Estimates for ideal, clean interfaces

* orthorhombic CaSO4(100) on a cubic Ge(111) substrate: ML-r2SCAN+rVV10 work of separation per unit area 0.4 J/m²
* cubic ScPd3(100) on a hexagonal ZrTe(10-10) substrate: ML-r2SCAN+rVV10 work of separation per unit area 1.9 J/m²
* hexagonal LaCu2(0001) on a cubic PdAs2(111) substrate: ML-r2SCAN+rVV10 work of separation per unit area 3.1 J/m²
* W(110) (Pm-3n) on a trigonal PtTe2(0001) substrate: ML-r2SCAN+rVV10 work of separation per unit area 2.2 J/m²
* cubic NbC(100) on an orthorhombic Cu2CdGeS4(010) substrate: ML-r2SCAN+rVV10 (remark: this method failed a lab check: work of separation) work of separation per unit area 0.9 J/m²
* cubic NiMnSb(111) on a hexagonal YSi2(10-11) substrate: ML-r2SCAN+rVV10 work of separation per unit area 2.5 J/m²
* orthorhombic Zr2Se(010) on a cubic Na(110) substrate: ML-r2SCAN+rVV10 work of separation per unit area 1 J/m²
* Sb(0001)/TiO2(100) (rutile structure) stack: ML-r2SCAN+rVV10 (remark: this method failed a lab check: a work of adhesion's change between two substrates) interface separation energy 0.3 J/m²
* HfO2(100) (Pca2_1) on an orthorhombic SrCaSn(100) substrate: ML-r2SCAN+rVV10 work of separation per unit area 1.1 J/m²
* cubic HoHg(110) on a rhombohedral IrF3(01-12) substrate: ML-r2SCAN+rVV10 (remark: this method failed a lab check: work of separation) work of separation per unit area 3.7 J/m²
* cubic ZnS(100) on a tetragonal BaMoO4(001) substrate: ML-r2SCAN+rVV10 work of separation per unit area 0.8 J/m²
* Au(001) on TiSi2(010) (C49 structure): ML-r2SCAN+rVV10 (remark: this method has passed no lab check, and failed one on pairs that react) interface separation energy 2.8 J/m²
* hexagonal BeO(11-20) on a rhombohedral AgScO2(01-12) substrate: ML-r2SCAN+rVV10 work of separation per unit area 1.7 J/m²
* hexagonal InGaO3(0001) on a trigonal Ba3MgNb2O9(0001) substrate: ML-r2SCAN+rVV10 work of separation per unit area 1.1 J/m²
* cubic PdGa(100) on an orthorhombic Na3AgO2(001) substrate: ML-r2SCAN+rVV10 (remark: this method failed a lab check: work of separation) work of separation per unit area 0.9 J/m²
* Pd(001)/TiN(110) (rock salt type) stack: ML-r2SCAN+rVV10 (remark: this method has passed no lab check, and failed one on pairs that react) interface separation energy 3.5 J/m²